According to ML-DFT (r2SCAN), Ca₃CuGa₃Sb₂ (space group C2/m) has a plasma frequency ωp of 2.91 eV. At the ML-r²SCAN+rVV10 level, a Na₂BeSe₂(114) slab (space group P4̄m2) shows a valence band maximum below the vacuum level of 4.53 eV. According to ML-r²SCAN+rVV10 with HSE06 band edges, R-3m RbErO2(0001) on Cmc21 Si2N2O(110), fit 3 (remark: 4f levels left out) has a valence-band offset (RbErO₂ minus Si₂N₂O) of 3.95 eV. At the ML-r²SCAN+rVV10 level, C₁₆H₁₉NO₂ (space group P2₁) shows an E_form of -0.15 eV/atom. According to ML-DFT (r2SCAN), Zn on β-Ga₂O₃ (100) has an interfacial energy of 0.92 J m⁻². According to ML-DFT (r2SCAN), a dilute Fe impurity in α-aluminum has a heat of solution ΔH_sol from the pure element of -0.44 eV. According to ML-DFT (PBEsol), Ti5Te4 (space group Pmc21) has a resistivity ρ at 300 K of 220 μΩ·cm. At the ML-DFT (r2SCAN) level, (W,B)Ox-inserted amorphous SiO₂/HfO₂ (inserted cations: 75% W, 25% B) (remark: a learned potential made the glass; this method failed a lab check; the HfO2 is largely crystalline) shows a shift in threshold voltage of -0.209 V. At the ML-r²SCAN+U level, Ba3Sb2O8 (space group C2/c) shows a predicted Eg of 3.36 eV. At the ML-DFT (r2SCAN) level, a neutral Sr vacancy in Sr3Mg2Cu2Ag4Au (space group Cmcm) (Sr-rich) shows a formation enthalpy of 2.27 eV. According to ML-r²SCAN, quasi-harmonic to first order, Ni4InSn6 (space group I-42m) has a mean linear thermal expansion coefficient at 300 K from r2SCAN of 15.8 ppm/°C. According to ML-DFT (r2SCAN), Tm(IO3)3 (space group Pnnm) (remark: 4f levels left out) has a predicted Eg of 4.02 eV. According to ML-DFT (r2SCAN), Sc₅Ni₄In (space group P4/mmm) has a B0 of 102 GPa. At the ML-DFT (r2SCAN) level, Sr₂Rh₂P (space group C2/c) shows a predicted Eg of 0.00 eV. According to ML-r²SCAN+rVV10 with HSE06 band edges, Fm-3m Al(100) on P4/nmm AgLaOSe(001), fit 2 (remark: this method failed a lab check) has an Ec − EF at the interface of 1.45 eV. At the ML-r²SCAN+D3 level, amorphous AsSeS (atomic ratio As:Se:S = 28:30:42) (remark: a learned potential made the glass) shows a predicted gap without tail states of 1.90 eV. At the ML-DFT (r2SCAN) level, a ScMg₂Al₅(001) slab (space group I4/mmm) shows a surface formation energy of 1.02 J m⁻². According to ML-DFT (r2SCAN), amorphous NiScN (atomic ratio Ni:Sc:N = 80:12:8) (remark: a learned potential made the glass; the modulus is about 15% above a fully relaxed glass's) has a Young's modulus (Y) of 116 GPa. At the ML-HSE06 + SOC level, the InSb₀.₂₅P₀.₇₅/In₀.₅₆₂₅Al₀.₄₃₇₅As₀.₈₇₅P₀.₁₂₅ heterojunction, pseudomorphic on In₀.₆₂₅Ga₀.₃₇₅Sb(001) (remark: this method failed a lab check) shows a valence-band offset (InP₀.₇₅Sb₀.₂₅ minus In₀.₅₆₂₅Al₀.₄₃₇₅As₀.₈₇₅P₀.₁₂₅) of 0.11 eV. At the ML-DFT (r2SCAN) level, CaYCrNbO6 (space group Pc) shows a B0 of 171 GPa. At the ML-r²SCAN+U and HSE06 level, Na9Tl3NiCo7W6O32 (space group Cm) shows an ε∞ of 4.06. According to ML-DFT (r2SCAN), GeCo₆Tl₅ (space group Cmmm) has a B0 of 69 GPa. At the ML-DFT (r2SCAN) level, Na₂Ge₂O₅ (sodium digermanate) (space group Pbcn) shows an ε∞ of 2.63. According to ML-r²SCAN+rVV10 with HSE06 band edges, Fe(110) on YAlO3(001) (orthorhombic perovskite structure) has an Ec − EF at the interface of 3.18 eV. At the ML-DFT (r2SCAN) level, PtPd₄Al (space group F4̄3m) shows an E_form of -0.35 eV/atom. According to ML-r²SCAN+rVV10 with HSE06 band edges, the P4₂/nmc ZrO₂ (101)/I4₁/amd ThCl₄ (101) heterojunction has a valence-band offset (ZrO₂ minus ThCl₄) of -0.30 eV. According to ML-r²SCAN+rVV10, Ba2OS (space group Cmcm) has a valence-band hole effective mass of 1.11 m_e. At the ML-HSEsol level, SrGeAs₂ (space group I4̄2d) shows a static εr of 19.7. At the ML model of a learned potential level, amorphous GeSiSb (atomic ratio Ge:Si:Sb = 19:8:73) shows a density of 5.44 g/cm^3. At the ML-DFT (r2SCAN) level, BaCa₂MoN₄ (space group Pbca) shows an ε∞ of 5.25. At the ML-HSE06 + SOC level, Al0.375Ga0.625Sb/In0.125Al0.875As0.375Sb0.625 on In0.25Al0.75Sb(001) (remark: this method failed a lab check) shows a conduction-band offset (In₀.₁₂₅Al₀.₈₇₅As₀.₃₇₅Sb₀.₆₂₅ minus Al₀.₃₇₅Ga₀.₆₂₅Sb) of 0.05 eV. At the ML-DFT (r2SCAN) level, SrNdAlGeO₆ (space group R3) shows a direction-averaged phonon thermal conductivity of the isotopically pure crystal at 300 K from the Boltzmann transport equation with r2SCAN of 5.6 W/m-K.